All results below come from a machine-learned surrogate that estimates what the named method would give; none is a calculation or measurement. Some random noise has been added.

The estimated HSE06 functional places the neutral complex binding energy for a defect pair in Ge (Fd-3m) with Se occupying one Ge site next to the B-on-Ge substitution at about 1.0 eV.
The value we adopt for the estimated HSE06 total vacancy-dopant binding energy of a dopant-vacancy complex of composition InSe2V in Ge (Fd-3m) (remark: all defects neutral) is 5.63 eV.
With the estimated HSE06 functional, the neutral-pair binding energy (positive when the pair is more stable than its separate neutral parts) for the first-neighbour pair formed by one Sc atom in place of a host Si atom and the Al-on-Si substitution in Si works out to 1.09 eV.
The estimated HSE06 functional places the interstitial binding energy (relative to the existing neutral cluster and a distant neutral interstitial, positive if bound) for the Hf interstitial bound to a vacant site bordered by three S in substitutional positions in silicon at 2.45 eV.
We consider the nearest-neighbour configuration of Au at an interstitial site and one Se atom in place of a host Ge atom in Ge (Fd-3m), for which the estimated HSE06 neutral-pair binding energy is 1.5 eV.
The table lists the estimated HSE06 neutral complex binding energy for the Sr_Ge substitutional defect with Cr at a site normally held by Si as its nearest neighbour in SiGe (F-43m) as 2.2 eV.
Within estimated HSE06, the pair binding energy (energy of the isolated neutral defects minus that of the neutral pair) for the 1NN complex of substitutional Al on the Ge site with an interstitial Au atom in Ge comes to 0.9 eV.
The estimated HSE06 value of the binding energy (cost of moving the two defects far apart, all species neutral) for an interstitial Co atom in the first coordination shell of Be on the Si sublattice in silicon is 2.2 eV.
Entry for a complex of a single Cr interstitial and the Zr-on-Si substitution at nearest-neighbour separation in silicon: estimated HSE06 neutral complex binding energy = 0.78 eV.
We consider the vacancy-centred S3V cluster in silicon with the Mo_i defect attached, for which the estimated HSE06 capture energy (drop in energy on adding one neutral interstitial to the neutral cluster) is 1.6 eV.
Note on the Co interstitial next to Al substituting for Ge in Ge: complex binding energy (sum of the two neutral formation energies minus that of the neutral pair) with estimated HSE06 is about 0.7 eV.
At the estimated HSE06 level, the complex binding energy (sum of the two neutral formation energies minus that of the neutral pair) for a defect pair in SiGe with the Ag_i defect next to one Zr atom in place of a host Ge atom is 2.6 eV.
Turning to the defect in silicon made by adding a single N interstitial to a monovacancy with two Se substituted in its first shell, the estimated HSE06 interstitial detachment energy (cost of moving the added interstitial far from the cluster, all species neutral) amounts to 3.0 eV.
